I-42d CuInTe2(110) on F-43m GaP(110) was studied in ML-r2SCAN+rVV10 (remark: this method failed a lab check), where its interface separation energy equals 0.78 J/m2.
trigonal La2O3 (01-11) covered by CaS (100) was studied in ML-r2SCAN+rVV10 (remark: this method failed a lab check), where its interface separation energy equals 0.81 J/m2.
Within ML-r2SCAN+rVV10, Cu3AsS4 (110) covered by Cu2CdGeS4 (110) (remark: this method failed a lab check) is found to have an interface separation energy of 0.50 J/m2.
Within ML-r2SCAN+rVV10, P4/mmm CuAu(110) on P-3m1 CaMg2As2(0001) (remark: this method failed a lab check) is found to have an interface separation energy of 1.51 J/m2.
Within ML-r2SCAN+rVV10, TiSi (001) covered by Sr3V2O8 (0001) (remark: this method failed a lab check) is found to have an interface separation energy of 1.16 J/m2.
Ge (111) covered by monoclinic HfZrO4 (001) [ferroelectric hafnia (100)] was studied in ML-r2SCAN+rVV10 (remark: this method failed a lab check), where its interface separation energy equals 1.03 J/m2.
Within ML-r2SCAN+rVV10, AgGaSe2 (101) covered by Ba2PCl (0001) (remark: this method failed a lab check) is found to have an interface separation energy of 0.51 J/m2.
R3m BaTiO3(11-20) on P6322 CaTa4O11(10-12) was studied in ML-r2SCAN+rVV10 (remark: this method failed a lab check), where its interface separation energy equals 1.69 J/m2.
Within ML-r2SCAN+rVV10, CaS (100) covered by A15 W (110), fit 2 (remark: this method failed a lab check) is found to have an interface separation energy of 1.53 J/m2.
Within ML-r2SCAN+rVV10, Mg2PN3 (100) covered by Hf2S (10-12) (remark: this method failed a lab check) is found to have an interface separation energy of 2.09 J/m2.
Within ML-r2SCAN+rVV10, Pm-3m Fe4N(100) on Ia-3 La2O3(110) (remark: this method failed a lab check) is found to have an interface separation energy of 1.68 J/m2.
Within ML-r2SCAN+rVV10, AuSn4 (010) covered by P (010) (remark: this method failed a lab check) is found to have an interface separation energy of 0.48 J/m2.
Within ML-r2SCAN+rVV10, BaS (100) covered by TaB (010) (remark: this method failed a lab check) is found to have an interface separation energy of 1.40 J/m2.
Within ML-r2SCAN+rVV10, OsAl2 (001) covered by SiSe2 (110) (remark: this method failed a lab check) is found to have an interface separation energy of 0.76 J/m2.
P63/mmc Ti2GaN(0001) on Fd-3m ZnGa2O4(110) was studied in ML-r2SCAN+rVV10 (remark: this method failed a lab check), where its interface separation energy equals 3.71 J/m2.
Pnma GeSe(100) on Fm-3m Co2MnSi(111) was studied in ML-r2SCAN+rVV10 (remark: this method failed a lab check), where its interface separation energy equals 2.67 J/m2.
TiO2 (101) (P42/mnm) covered by AlTi4N3 (0001) was studied in ML-r2SCAN+rVV10 (remark: this method failed a lab check), where its interface separation energy equals 3.56 J/m2.
Ga7Te10 (01-12) covered by ZrTe3 (001) was studied in ML-r2SCAN+rVV10 (remark: this method failed a lab check), where its interface separation energy equals 0.25 J/m2.
MgSc2S4 (100) covered by Cs2PtC2 (11-20) was studied in ML-r2SCAN+rVV10 (remark: this method failed a lab check), where its interface separation energy equals 0.71 J/m2.
Within ML-r2SCAN+rVV10, Lu2SiO5 (11-1) covered by Ca2Pt3O8 (0001) (remark: this method failed a lab check) is found to have an interface separation energy of 1.51 J/m2.
LaS (100) covered by BiInO3 (110) was studied in ML-r2SCAN+rVV10 (remark: this method failed a lab check), where its interface separation energy equals 1.95 J/m2.
ZnF2 (100) covered by Co2MnAl (110) was studied in ML-r2SCAN+rVV10 (remark: this method failed a lab check), where its interface separation energy equals 1.21 J/m2.
Pnma MoO3(100) on Pm-3m CsPbCl3(110) was studied in ML-r2SCAN+rVV10 (remark: this method failed a lab check), where its interface separation energy equals 0.19 J/m2.
Nd2O3 (01-11) covered by trigonal SiO2 (01-11) was studied in ML-r2SCAN+rVV10 (remark: this method failed a lab check), where its interface separation energy equals 2.39 J/m2.